compound & space group & system & method & remark & result \\
\hline
junction between GaAsP (P fraction 0.125) and In$_{0.5}$Ga$_{0.5}$As$_{0.3125}$P$_{0.6875}$ on GaAs(001) & - & - & ML-HSE06 with spin–orbit coupling & this method failed a lab check & VBM of GaAs$_{0.875}$P$_{0.125}$ relative to In$_{0.5}$Ga$_{0.5}$As$_{0.3125}$P$_{0.6875}$ 0.19 eV \\
amorphous Co59B16Hf25 & - & - & ML-DFT-r2SCAN & a learned potential made the glass; the modulus is about 15% above a fully relaxed glass's & E 155 GPa \\
amorphous P$_{27.4}$Al$_{4.3}$Si$_{1.7}$O$_{43.3}$N$_{23.3}$ & - & - & ML-r²SCAN with HSE06's shift & a learned potential made the glass; this method failed a lab check & estimated Tauc optical gap 5.70 eV \\
Mg4TeSe3 & P-43m & - & ML-r²SCAN+rVV10 & - & hole effective mass 1.25 m0 \\
wurtzite-derived Mg$_{2}$PN$_{3}$ & - & nickel replacing magnesium (Ni$_{\mathrm{Mg}}$) & ML-r²SCAN with HSE06 band edges & further charges may be stable & (0/−) acceptor level above the valence band 3.05 eV \\
Ta$_{4}$Co$_{9}$Si$_{2}$Ge$_{10}$As$_{5}$ & P3m1, trigonal & - & ML-DFT-r2SCAN & - & modulus of elasticity in shear 84 GPa \\
MgPt$_{5}$As & P4/mmm, tetragonal & - & ML-DFT-r2SCAN & - & estimated band gap 0.00 eV \\
Cu$_{2}$Se (001) surface & P42$_{1}$2, tetragonal & - & ML-r²SCAN+rVV10 & - & surface energy per unit area 0.43 J/m² \\